Machine-learning estimates, not calculations

1. hexagonal BN, Ag–C complex (Ag(B)–C(B)): estimated HSE06 hybrid DFT complex binding energy for Ag(B)′ + C(B)^• → (Ag(B)-C(B))^× (> 0 is attractive) 1.95 eV
2. beta-Ga2O3 (C2/m), Be on Ga's site next to interstitial Co: surrogate HSE06 hybrid DFT complex binding energy for EF = Ev + Eg/2 (> 0 is attractive) 1.63 eV
3. beta-Si3N4 (P63/m, hexagonal), C–H complex (C(i)–H(i)): estimated HSE06 hybrid DFT complex binding energy for C(i)′′ + H(i)′ → (C(i)-H(i))′′′ (> 0 is attractive) -0.25 eV
4. 2H-MoS2, Cr–N complex (Cr(i)–N(i)): surrogate HSE06 hybrid DFT complex binding energy for neutral defects (> 0 is attractive) 1.79 eV
5. InGaZnO4 (P2/m), Se on O's site next to Y on Zn's site, an ordered alloy: surrogate HSE06 hybrid DFT complex binding energy for Se(O)^•• + Y(Zn)^• → (Se(O)-Y(Zn))^••• (> 0 is attractive) -0.55 eV
6. theta-Al2O3 (C2/m, monoclinic), Al–F complex (Al(O)–F(O)): ML-predicted HSE06 hybrid DFT complex binding energy for Al(O)′ + F(O)′ → (Al(O)-F(O))′′ (> 0 is attractive) 1.21 eV
7. zinc-blende GaSb (F-43m, cubic), F–Ta complex (F(Sb)–Ta(Ga)): surrogate HSE06 hybrid DFT complex binding energy for F(Sb)′′ + Ta(Ga)^× → (F(Sb)-Ta(Ga))′′ (> 0 is attractive) 0.66 eV
8. cubic diamond (C), C–N complex (C(i)–N(i)): ML-HSE06 hybrid DFT complex binding energy for EF = Ev + Eg/2 (> 0 is attractive) 4.86 eV
9. baddeleyite-type HfO2, S–K complex (S(O)–K(i)): estimated HSE06 hybrid DFT complex binding energy for S(O)^•••• + K(i)^• → (S(O)-K(i))^••••• (> 0 is attractive) -0.52 eV
10. zinc telluride (ZnTe) (F-43m), pair made of B replacing Zn and Cl replacing Te: estimated HSE06 hybrid DFT complex binding energy for p-type limit, EF = Ev (> 0 is attractive) -0.13 eV
11. hexagonal GaN, Mg–vacancy complex (Mg(Ga)–v(N)): surrogate HSE06 hybrid DFT complex binding energy for neutral defects (> 0 is attractive) 3.9 eV
12. diamond cubic Si (Fd-3m, cubic), P–Co complex (P(Si)–Co(i)): ML-estimated HSE06 hybrid DFT complex binding energy for n-type limit, EF = Ec (> 0 is attractive) 0.24 eV
13. cubic Y2O3, C–Hf complex (C(Y)–Hf(Y)): ML-HSE06 hybrid DFT complex binding energy for n-type limit, EF = Ec (> 0 is attractive) 1.35 eV
14. monoclinic ordered Hf0.5Zr0.5O2 (Pc, monoclinic), Ag–vacancy complex (Ag(Hf)–v(Zr)), ordered alloy: ML-HSE06 hybrid DFT complex binding energy for Ag(Hf)′ + v(Zr)^× → (Ag(Hf)-v(Zr))′ (> 0 is attractive) 1.21 eV
15. 2H-WSe2 (P63/mmc), Cd on W's site next to interstitial C: surrogate HSE06 hybrid DFT complex binding energy for Cd(W)′′ + C(i)^•• → (Cd(W)-C(i))^× (> 0 is attractive) 2.32 eV
16. zinc-blende Si0.5Ge0.5, O–Sn complex (O(Si)–Sn(Ge)), ordered alloy: ML-predicted HSE06 hybrid DFT complex binding energy for neutral defects (> 0 is attractive) 0.73 eV
17. 3C-SiC (F-43m, cubic), Be–F complex (Be(Si)–F(i)): estimated HSE06 hybrid DFT complex binding energy for n-type limit, EF = Ec (> 0 is attractive) -0.54 eV
18. zincite (ZnO), Ca–Re complex (Ca(Zn)–Re(Zn)): ML-HSE06 hybrid DFT complex binding energy for Ca(Zn)^× + Re(Zn)^• → (Ca(Zn)-Re(Zn))^• (> 0 is attractive) 0.1 eV
19. rutile TiO2, F–Zn complex (F(O)–Zn(Ti)): ML-estimated HSE06 hybrid DFT complex binding energy for Fermi level at the host's own trapped hole's level (> 0 is attractive) 0.24 eV
20. monoclinic ZrO2 (P21/c), S on O's site next to W on Zr's site: ML-estimated HSE06 hybrid DFT complex binding energy for S(O)^× + W(Zr)′ → (S(O)-W(Zr))′ (> 0 is attractive) 0.75 eV
21. sinoite (Si2N2O), Sc–vacancy complex (Sc(Si)–v(Si)): ML-predicted HSE06 hybrid DFT complex binding energy for Sc(Si)′ + v(Si)′′′ → (Sc(Si)-v(Si))′′′′ (> 0 is attractive) -0.87 eV
22. cubic BAs, Be–N complex (Be(i)–N(i)): ML-predicted HSE06 hybrid DFT complex binding energy for EF = Ev + Eg/2 (> 0 is attractive) 0.87 eV
23. alpha-quartz SiO2, Al–Zn complex (Al(Si)–Zn(Si)): surrogate HSE06 hybrid DFT complex binding energy for Al(Si)′ + Zn(Si)′′ → (Al(Si)-Zn(Si))′′′ (> 0 is attractive) -2.07 eV
24. zinc-blende GaP, Cl–Co complex (Cl(P)–Co(i)): estimated HSE06 hybrid DFT complex binding energy for Cl(P)^× + Co(i)′ → (Cl(P)-Co(i))′ (> 0 is attractive) 0.62 eV